Estimated by a model fitted to DFT

PrH2(110) (Fm-3m) grown on W(110) (Im-3m); ML-estimated r2SCAN+rVV10; work of interfacial separation: 2.55 J m-2
F-43m SiGe(110) on Cmc21 Ge2ON2(110); ML-estimated r2SCAN+rVV10; work of interfacial separation: 1.99 J m-2
Cu3Au(111) (Pm-3m) grown on Fe(111) (Im-3m); ML-estimated r2SCAN+rVV10; work of interfacial separation: 3.07 J m-2
MoSi2(101) (I4/mmm) grown on RbTbSe2(10-11) (R-3m); ML-estimated r2SCAN+rVV10 (remark: this method failed a lab check: work of separation); work of interfacial separation: 0.75 J m-2
NdTe(100) (Fm-3m) grown on TiTc(110) (Pm-3m); ML-estimated r2SCAN+rVV10; work of interfacial separation: 2.41 J m-2
Cu(111)/La-terminated La2SiO5(010); ML-estimated r2SCAN+rVV10 (remark: this method failed a lab check: a work of adhesion's change between two substrates); work of separation (WoS): 0.95 J m-2
TbAs(100) (Fm-3m) grown on CaAg(001) (Cmcm); ML-estimated r2SCAN+rVV10; work of interfacial separation: 1.42 J m-2
YH2(111) (Fm-3m) grown on PdHg(111) (P4/mmm); ML-estimated r2SCAN+rVV10; work of interfacial separation: 2.04 J m-2
Cmcm CaAg(001) on Pm-3m Fe4N(100); ML-estimated r2SCAN+rVV10; work of interfacial separation: 2.43 J m-2
NiSi2(111) (Fm-3m) grown on VIr3(100) (Pm-3m); ML-estimated r2SCAN+rVV10; work of interfacial separation: 4.41 J m-2
F-43m CuI(110) on I4/m Ba2CaWO6(110); ML-estimated r2SCAN+rVV10; work of interfacial separation: 0.55 J m-2
TiB2(0001) (P6/mmm) grown on VRh3(111) (Pm-3m); ML-estimated r2SCAN+rVV10; work of interfacial separation: 5.76 J m-2
I4/m Nb4N5(100) on Pnma Ca2GeO4(101); ML-estimated r2SCAN+rVV10 (remark: this method failed a lab check: work of separation); work of interfacial separation: 1.72 J m-2
P63/mmc Hf(0001) on P63mc CdS(0001)B; ML-estimated r2SCAN+rVV10 (remark: this method failed a lab check: work of separation); work of interfacial separation: 3.25 J m-2
TaS2(0001) (P6_3/mmc) grown on MgB7(001) (Imma); ML-estimated r2SCAN+rVV10 (remark: this method failed a lab check: work of separation); work of interfacial separation: 1.39 J m-2
TiSi2(111) (Fddd) grown on K3P(0001) (P6_3/mmc); ML-estimated r2SCAN+rVV10 (remark: this method failed a lab check: work of separation); work of interfacial separation: 0.8 J m-2
KLaO2(0001) (R-3m) grown on WS2(0001) (P6_3/mmc); ML-estimated r2SCAN+rVV10; work of interfacial separation: 0.26 J m-2
Mo3Ga(110) (Pm-3n) grown on WSe2(0001) (P6_3/mmc); ML-estimated r2SCAN+rVV10 (remark: this method failed a lab check: work of separation); work of interfacial separation: 1.25 J m-2
SrRuO3(010) (Pnma) grown on CaGeN2(001) (I-42d); ML-estimated r2SCAN+rVV10 (remark: this method failed a lab check: work of separation); work of interfacial separation: 3.04 J m-2
I41/amd YSi2(001) on Fm-3m NbC(100); ML-estimated r2SCAN+rVV10; work of interfacial separation: 1.45 J m-2
TmIn3(100) (Pm-3m) grown on LiI(100) (Fm-3m); ML-estimated r2SCAN+rVV10 (remark: this method failed a lab check: work of separation); work of interfacial separation: 0.49 J m-2
InTe(100) (Fm-3m) grown on Sb2Te3(0001) (R-3m); ML-estimated r2SCAN+rVV10 (remark: this method failed a lab check: work of separation); work of interfacial separation: 0.31 J m-2
BaAg2(011) (Imma) grown on LuN(100) (Fm-3m); ML-estimated r2SCAN+rVV10 (remark: this method failed a lab check: work of separation); work of interfacial separation: 0.65 J m-2
F-43m AlP(110) on Fm-3m BaO(100); ML-estimated r2SCAN+rVV10; work of interfacial separation: 0.55 J m-2
Ca(111) (Fm-3m) grown on PdTe2(0001) (P-3m1); ML-estimated r2SCAN+rVV10; work of interfacial separation: 2.33 J m-2
VNi3(112) (I4/mmm) grown on AlP(110) (F-43m); ML-estimated r2SCAN+rVV10 (remark: this method failed a lab check: work of separation); work of interfacial separation: 2.75 J m-2
Ru(10-10) (P6_3/mmc) grown on Ga(001) (Cmce); ML-estimated r2SCAN+rVV10; work of interfacial separation: 3.73 J m-2
Th(111) (Fm-3m) grown on Nb3Al2C(100) (P4_132); ML-estimated r2SCAN+rVV10; work of interfacial separation: 3.26 J m-2
YIr2(111) (Fd-3m) grown on BiOCl(001) (P4/nmm); ML-estimated r2SCAN+rVV10 (remark: this method failed a lab check: work of separation); work of interfacial separation: 1.27 J m-2
Li(110) (Im-3m) grown on KLaS2(0001) (R-3m); ML-estimated r2SCAN+rVV10 (remark: this method failed a lab check: work of separation); work of interfacial separation: 0.51 J m-2
Cu3Au(100) (Pm-3m) grown on LaOCl(001) (P4/nmm); ML-estimated r2SCAN+rVV10 (remark: this method failed a lab check: work of separation); work of interfacial separation: 0.5 J m-2
SrCaSn(001) (Pnma) grown on Si3N4(10-10) (P6_3/m); ML-estimated r2SCAN+rVV10; work of interfacial separation: 1.86 J m-2